Estimated by a model fitted to DFT

Crystal; System; Method; Remark; Ε(-2/-3) above the valence band maximum [eV]
monoclinic HfO2; W on Hf's site next to interstitial Cu; estimated HSE06; shallow levels aren't counted; 5.36